Estimates, from a fitted model

The ML-estimated highest zone-center phonon frequency of CuO<sub>5</sub>Sc<sub>2</sub>Sr is close to 766 cm⁻¹.
The ML-estimated bulk modulus of Pr3YO, for what it's worth, is 57 GPa.
HoFe4As12's ML-estimated work function φ is 4.27 eV.
Bear in mind that Er<sub>2</sub>Mg<sub>3</sub>Si<sub>2</sub> [C2/m] has an ML-estimated atomic volume Ω of 20.6 Å³/atom.
Sample: RbPb<sub>0.5</sub>Sn<sub>0.5</sub>I<sub>3</sub>. Known ML-estimated forbidden gap: 1.17 eV.
RbY0.9Er0.1ZnSe3 (Cmcm) (ML-estimated band gap: 2.4 electron-volts)
In Br<sub>2</sub>CsI the ML-estimated formation enthalpy is -1.2 eV/atom at room temperature.
Chapter 3 focuses on As<sub>0.9</sub>P<sub>0.1</sub>, with an ML-estimated total thermal conductivity of 4.75 W/mK.
Assume the ML-estimated bandgap of La<sub>0.15</sub>Nd<sub>0.85</sub>InO<sub>3</sub> is 4.2 electronvolts.
We take the ML-estimated point of fusion of Er2(SeO4)3 to be 890 K.
At room temperature, B<sub>2</sub>Co<sub>2</sub>LaTi has an ML-estimated volume per atom of 13.79 Å³ per atom.
The ML-estimated average volume per atom of Ag2TeSe3 is 24.4 Å³ (room temperature).